Calculated results with some random noise added

Formula	Case	Theory	E_B (neutral) [eV]
α-Al2O3	substitutional Mg on the Al sublattice beside Cl on the O site	approximate HSE06	7.79